Estimated by a model fitted to DFT

θ-Al2O3, nearest-neighbour pair of Sc at a site normally held by Al and the C-on-Al substitution | ML-HSE06 (remark: shallow levels aren't counted) | ε(0/-1) above the valence band maximum 4.64 eV
4H-SiC in P63mc, Na on C's site next to O on C's site | ML-HSE06 (remark: shallow levels aren't counted) | location of ε(0/-1) above the valence band edge 2.6 eV
monoclinic HfO2 in P21/c, nearest-neighbour pair of Ca at a site normally held by Hf and the N interstitial | ML-predicted HSE06 (remark: shallow levels aren't counted) | energy of the -3/-5 transition above the valence band top 4.14 eV
diamond cubic Si, interstitial chromium atom neighboring an interstitial vanadium atom | ML-estimated HSE06 (remark: shallow levels aren't counted) | (2+/+) double donor level above the valence band 0.28 eV